Machine-learning estimates, not calculations

crystal, space group, system, theory, binding energy (positive if they attract) (Na_In(+1) + Zn_Ga(0) → Na_In–Zn_Ga(+1)) [eV]
ZnGaInO4, P2/m, "zinc-sodium pair (Zn_{Ga}–Na_{In}), ordered alloy phase", ML-predicted HSE06 hybrid DFT, 0.41